Estimated by a model fitted to DFT

- HfZrO4 in Pc, Re on Zr's site next to Sb on Hf's site, an ordered alloy: ML-HSE06 binding energy (positive if they attract) (Re_Zr(+3) + Sb_Hf(+1) → Re_Zr–Sb_Hf(+4)) -0.21 eV
- zinc-blende GaAs, Sc_Ga-Va_As complex: surrogate HSE06 binding energy (positive if they attract) (Sc_Ga(0) + v_As(-1) → Sc_Ga–v_As(-1)) 0.63 eV
- 2H-AlN, Fe_Al-Si_Al complex: ML-predicted HSE06 binding energy (positive if they attract) (Fe_Al(0) + Si_Al(+1) → Fe_Al–Si_Al(+1)) 0.04 eV
- diamond-cubic Ge, complex formed by Sn at a substitutional site and a vanadium interstitial defect: surrogate HSE06 binding energy (positive if they attract) (Fermi level at mid-gap) 0.12 eV